1. BaLaZnAmO₅ (space group Fmmm): ML-r²SCAN, quasi-harmonic to first order mean linear thermal expansion coefficient at 300 K from r2SCAN 13 10⁻⁶/K
2. TiSi₂Ni₆O₁₂ (space group P-62c): ML-r²SCAN, quasi-harmonic to first order mean linear thermal expansion coefficient at 300 K from r2SCAN 7 10⁻⁶/K
3. Si2Ni2Rh4B (space group I4/mmm): ML-r²SCAN, quasi-harmonic to first order mean linear thermal expansion coefficient at 300 K from r2SCAN 9 10⁻⁶/K
4. LaSiRh6 (space group I4/mcm): ML-r²SCAN average linear thermal expansion coefficient at 300 K 9 10⁻⁶/K
5. Ti₃Zn₂Se (space group P4₁32): ML-r²SCAN, quasi-harmonic to first order mean linear thermal expansion coefficient at 300 K from r2SCAN 12 10⁻⁶/K
6. Sc14TlSi7Ir7Pd5 (space group R3): ML-r²SCAN, quasi-harmonic to first order mean linear thermal expansion coefficient at 300 K from r2SCAN 9 10⁻⁶/K
7. La10Te3W2O30 (space group P63mc): ML-r²SCAN average linear thermal expansion coefficient at 300 K 7 10⁻⁶/K
8. Hf₂B₃Pd₅Pt₃ (space group I4mm): ML-r²SCAN, quasi-harmonic to first order mean linear thermal expansion coefficient at 300 K from r2SCAN 9 10⁻⁶/K
9. Pt₂Sb (space group Pnma): ML-r²SCAN average linear thermal expansion coefficient at 300 K 13 10⁻⁶/K
10. Be₂As (space group Fd-3m): ML-r²SCAN average linear thermal expansion coefficient at 300 K 18 10⁻⁶/K
11. B₃NO₆ (space group C2): ML-r²SCAN, quasi-harmonic to first order mean linear thermal expansion coefficient at 300 K from r2SCAN 17 10⁻⁶/K
12. Sr₃MgPt₁₂O₂₄ (space group P4mm): ML-r²SCAN, quasi-harmonic to first order mean linear thermal expansion coefficient at 300 K from r2SCAN 6 10⁻⁶/K
13. NaTa3O8 (space group P21/c): ML-r²SCAN, quasi-harmonic to first order mean linear thermal expansion coefficient at 300 K from r2SCAN 7 10⁻⁶/K
14. Bi5Ga3 (space group I4/mcm): ML-r²SCAN average linear thermal expansion coefficient at 300 K 20 10⁻⁶/K
15. Mg₁₁Cr₁₀Mo₁₁ (space group Pm): ML-r²SCAN average linear thermal expansion coefficient at 300 K 11 10⁻⁶/K
16. BaMgF₄ (space group Cmc2₁): ML-r²SCAN, quasi-harmonic to first order mean linear thermal expansion coefficient at 300 K from r2SCAN 18 10⁻⁶/K
17. BaIrInGe (space group P4/nmm): ML-r²SCAN, quasi-harmonic to first order mean linear thermal expansion coefficient at 300 K from r2SCAN 15 10⁻⁶/K
18. TiPt₃ (space group Pm-3m): ML-r²SCAN average linear thermal expansion coefficient at 300 K 9 10⁻⁶/K
19. MnAu₂ (space group P6/mmm): ML-r²SCAN, quasi-harmonic to first order mean linear thermal expansion coefficient at 300 K from r2SCAN 16 10⁻⁶/K
20. LiLa₂LuSi₂O₈Cl₂ (space group P2₁): ML-r²SCAN, quasi-harmonic to first order mean linear thermal expansion coefficient at 300 K from r2SCAN 10 10⁻⁶/K
21. BaCuO2 (space group R-3m): ML-r²SCAN, quasi-harmonic to first order mean linear thermal expansion coefficient at 300 K from r2SCAN 8 10⁻⁶/K
22. Al₅BO₅ (space group R3): ML-r²SCAN, quasi-harmonic to first order mean linear thermal expansion coefficient at 300 K from r2SCAN 2 10⁻⁶/K
23. Ba₂₇Ag₃Sb₄As₁₅ (space group F-43m): ML-r²SCAN+rVV10, quasi-harmonic to first order mean linear thermal expansion coefficient at 300 K from r2SCAN 13 10⁻⁶/K
24. Ca7La2V4B14 (space group C2/c): ML-r²SCAN, quasi-harmonic to first order mean linear thermal expansion coefficient at 300 K from r2SCAN 9 10⁻⁶/K
25. MgGaAlO₄ (space group P4₁22): ML-r²SCAN, quasi-harmonic to first order mean linear thermal expansion coefficient at 300 K from r2SCAN 6 10⁻⁶/K
26. ReRuAlV₂ (space group I4mm): ML-r²SCAN, quasi-harmonic to first order mean linear thermal expansion coefficient at 300 K from r2SCAN 6 10⁻⁶/K
27. C₈H₁₄O₆ (space group P2₁): ML-r²SCAN average linear thermal expansion coefficient at 300 K 22 10⁻⁶/K
28. SrNb₂O₆ (space group Pbcn): ML-r²SCAN average linear thermal expansion coefficient at 300 K 8 10⁻⁶/K
29. CrNiBiAs2O9 (space group C2/m): ML-r²SCAN, quasi-harmonic to first order mean linear thermal expansion coefficient at 300 K from r2SCAN 6 10⁻⁶/K
30. Ca₂CdSeTe₂ (space group Cmc2₁): ML-r²SCAN+rVV10, quasi-harmonic to first order mean linear thermal expansion coefficient at 300 K from r2SCAN 7 10⁻⁶/K
31. Hf₂U₆TiN₁₀ (space group P-6m2): ML-r²SCAN average linear thermal expansion coefficient at 300 K 7 10⁻⁶/K
32. Y₆Ti₈CrSn₁₄Ge₃ (space group I2₁2₁2₁): ML-r²SCAN average linear thermal expansion coefficient at 300 K 12 10⁻⁶/K